Surrogate-model predictions

{"compound": "fluorite-type calcium difluoride", "system": "interstitial Zr diffusion, q = +2", "method": "surrogate DFT-HSE06", "migration barrier [eV]": 2}